However they are worded, all statements below give machine-learned estimates of the named method's results, not calculations or measurements. Some random noise has been added.

For the relaxed adhesion energy (work per area to split the interface, minimized over which surface keeps the impurity) for Ag(111) in contact with HfO2(111) (baddeleyite structure) across an interface containing 8.2 atoms/nm² of B (remark: not checked against measurements), the estimated r2SCAN value is about 0.6 J/m2.
The total neutral-cluster binding energy obtained with estimated HSE06 for a complex of one vacancy and two Bi and two Mg on adjoining lattice sites in germanium is 6.1 eV.
[estimated HSE06] The binding energy (neutral pair relative to its separate neutral parts, positive if bound) for Pd at a site normally held by Si next to a single Ge atom replacing Si in 4H-SiC is 0.40 eV.
The estimated HSE06 prediction for the pair binding energy (energy of the isolated neutral defects minus that of the neutral pair) of a single O vacancy directly beside Nb on the Sn sublattice in SnO2 (P42/mnm) is -0.3 eV.
For the pair binding energy (energy of the isolated neutral defects minus that of the neutral pair) for the first-neighbour pair formed by a single Se atom replacing S and substitutional Bi on the S site in zinc-blende ZnS, the estimated HSE06 value is -0.3 eV.
For Al2SiO5(001) (andalusite structure) covered first with a sheet density of 8.2e14 O atoms per cm² and then with W(110) (remark: this method failed a lab check: a work of adhesion's change between two substrates), the relaxed work of separation (impurity left on the energetically preferred surface) expected from estimated r2SCAN+rVV10 is 1.4 J/m2.
If estimated HSE06 is used for F on a host lattice site with interstitial Cr as its nearest neighbour in Si, the resulting neutral binding energy (referenced to the two isolated neutral defects, positive if pairing is favoured) is 2.6 eV.
With the estimated HSE06 functional, the neutral-pair binding energy (positive when the pair is more stable than its separate neutral parts) for interstitial Ag adjacent to an interstitial Ru atom in germanium works out to 0.69 eV.
For reference, the estimated HSE06 association energy (energy released on pairing, with all species neutral) for substitutional vanadium on the Ge site next to Co at an interstitial site in SiGe, ordered as zinc blende (the real alloy is random) is 1.4 eV.
At the estimated HSE06 level, the complex binding energy (sum of the two neutral formation energies minus that of the neutral pair) for an interstitial W atom and one Mo atom in an interstitial position in adjacent positions in the α-Al2O3 lattice is 1.2 eV.
For one Zr atom in an interstitial position at the Si(001) face beneath a layer of ZrW2 (remark: an idealized interface), we find the estimated r2SCAN interface segregation energy to be about -3.5 eV.
For an interface between La5Si3 and Ge(001) containing Zn on the Ge sublattice (remark: an idealized interface), estimated r2SCAN gives the interfacial segregation energy (energy at the preferred interface site, taking the semiconductor interior as zero) as -1.0 eV.
In the case of Co at an interstitial site bound to a complex of one vacancy and four In on adjoining lattice sites in Si, the interstitial trapping energy (energy before capture minus energy after, neutral charge states throughout) from estimated HSE06 is 1.6 eV.
Question: For an extra Mn atom between lattice sites trapped by a cluster of two In substituted next to a vacancy in silicon (remark: all defects neutral), what is the binding energy of the added interstitial in estimated HSE06? Answer: 2.4 eV.
For reference, the estimated HSE06 complex binding energy (sum of the two neutral formation energies minus that of the neutral pair) for a complex of Au at an interstitial site and an empty Ge lattice site at nearest-neighbour separation in SiGe, ordered as zinc blende (the real alloy is random) is 2.97 eV.
Question: For Pt(001) in contact with HfSiO4(100) (zircon structure) across an interface containing 4.3 atoms/nm² of O (remark: this method failed a lab check: a work of adhesion's change between two substrates), what is the relaxed adhesion energy (work per area to split the interface, minimized over which surface keeps the impurity) in estimated r2SCAN+rVV10? Answer: 1.6 J/m2.
For TiN(001) on Ta3N5(110) (pseudobrookite structure) with 2.7 atoms of C per square nanometre trapped beneath the film (remark: this method failed its lab check), the relaxed adhesion energy (work per area to split the interface, minimized over which surface keeps the impurity) expected from estimated r2SCAN+rVV10 is about 1.3 J/m².
